These notes report only estimates from a machine-learned model of what the named methods would give, not calculations or measurements. Some random noise has been added.

If estimated HSE06 is used for a complex of Cl at a site normally held by C and the Pd interstitial at nearest-neighbour separation in SiC (P63mc) (remark: all defects neutral), the resulting defect-defect binding energy is about 2.6 eV.
For the pairing energy (isolated neutral defects minus neutral pair, positive if bound) of the Si_Al substitutional defect immediately neighbouring one Br atom in place of a host O atom in Al2O3 (R-3c), estimated HSE06 yields -0.05 eV.
For the association energy (energy released on pairing, with all species neutral) of one Mg atom in place of a host N atom immediately neighbouring substitutional Cl on the O site in Si2N2O (Cmc21), estimated HSE06 yields 4.24 eV.
The table lists the estimated HSE06 binding energy (neutral pair relative to its separate neutral parts, positive if bound) for the first-neighbour pair formed by Sb substituting for Zr and one Zr atom in an interstitial position in ZrSiO4 (I41/amd) as about 3.12 eV.
Checked the estimated HSE06 binding energy (energy released when two neutral defects form a neutral pair) for the nearest-neighbour pair of substitutional As on the O site and substitutional Sr on the La site in hexagonal La2O3 and got 0.4 eV.
In estimated HSE06, the neutral-pair binding energy (positive when the pair is more stable than its separate neutral parts) associated with interstitial Ti taken up by the V_O defect in SnO is 0.41 eV.
Note that the estimated HSE06 pair binding energy (energy of the isolated neutral defects minus that of the neutral pair) for F at an interstitial site paired with Se occupying one O site at nearest-neighbour distance in ZnO is 0.1 eV.
The value we adopt for the estimated HSE06 defect-pair binding energy of rhombohedral LaAlO3 with the N_i defect sitting right next to an interstitial Ni atom (remark: all defects neutral) is 4.6 eV.
Our estimated HSE06 estimate of the binding energy (cost of moving the two defects far apart, all species neutral) for Mo at an interstitial site adjacent to substitutional S on the O site in HfO2 (P21/c) is 0.6 eV.
When the nearest-neighbour pair of C substituting for Te and Mo at a site normally held by Zn in zinc-blende ZnTe is treated with estimated HSE06, the defect-pair binding energy (all species neutral, positive for attraction) is 3.2 eV.
Note on the Si-on-Se substitution paired with Bi at a site normally held by Zn at nearest-neighbour distance in zinc-blende ZnSe: pairing energy (isolated neutral defects minus neutral pair, positive if bound) with estimated HSE06 is about 3.22 eV.
Property: pair binding energy (energy of the isolated neutral defects minus that of the neutral pair); system: the Pt interstitial and one P atom in place of a host O atom side by side in monoclinic ZrO2; estimated HSE06 value: 3.8 eV.
With estimated HSE06, the defect-pair binding energy (all species neutral, positive for attraction) for the Si-on-Hf substitution and one Ga atom in place of a host Hf atom side by side in HfZrO4 (Pc) is 1.0 eV.
For a complex of an interstitial Au atom and one Nb atom in place of a host Ga atom at nearest-neighbour separation in β-Ga2O3, we find the estimated HSE06 pair stabilization energy (energy saved by combining two neutral defects into a neutral complex) to be 1.37 eV.
For reference, the estimated HSE06 neutral complex binding energy for interstitial Cu as a nearest neighbour of substitutional B on the Zr site in HfZrO4 is 5.6 eV.
